These calculated values have been blurred a little, so none is exact

[approximate DFT-HSE06] theta-Al2O3, Mg-for-Al substitution (MgAl): (1+/0) donor level above the valence band = -0.09 eV
[approximate DFT-HSE06] periclase (MgO), Ti-F pair (TiMg–FO): Eb for (F_O-Ti_Mg)^× formed from F_O^• + Ti_Mg^× + e⁻ (positive = bound) = 0.33 eV
[approximate DFT-HSE06] ferroelectric orthorhombic HfO2, Y-Al pair (YHf–AlHf) (remark: the host may rearrange around Al_Hf–Y_Hf(+2); the host may rearrange around Al_Hf–Y_Hf(+1)): (2+/1+) double donor level below the conduction band = 5.52 eV
[approximate DFT-r2SCAN] α-quartz GeO2 in P3121, Mg diffusing interstitially, q=+2: migration barrier Em in the [0 0 1] direction = 0.18 eV